Estimated by a model fitted to DFT

Task: estimate the ML-predicted r2SCAN+rVV10 result for an AgAlSe2(101)/TiO2(101) [P42/mnm] junction.
Answer: work of separation 0.96 J/m²

Q: What does ML-predicted r2SCAN+rVV10 give for an AlN(10-10)/ThSiO4(110) junction?
A: The work of separation is 1.63 J/m².

Task: estimate the ML-predicted r2SCAN+rVV10 result for a Nb(110)/ZnGeN2(010) junction (remark: this method failed a lab check: work of separation).
Answer: work of separation 3.22 J/m²

Q: What does ML-predicted r2SCAN+rVV10 give for P-3m1 La2O2Se(0001) on Fm-3m MnS(100)?
A: The work of separation is 1.08 J/m².

Q: What does ML-predicted r2SCAN+rVV10 give for P42/mnm IrO2(110) on R-3m SnSb2Te4(0001) (remark: this method failed a lab check: work of separation)?
A: The work of separation is 0.96 J/m².

Task: estimate the ML-predicted r2SCAN+rVV10 result for a Pd(110)/YCu5(11-21) junction.
Answer: work of separation 3.93 J/m²

Q: What does ML-predicted r2SCAN+rVV10 give for a Nb3B2(100)/YNi2(100) junction?
A: The work of separation is 4.24 J/m².

Task: estimate the ML-predicted r2SCAN+rVV10 result for WO3(−101) (monoclinic tungsten trioxide structure) with an Au(001) overlayer (remark: this method failed a lab check: a work of adhesion's change between two substrates).
Answer: work of separation 0.48 J/m²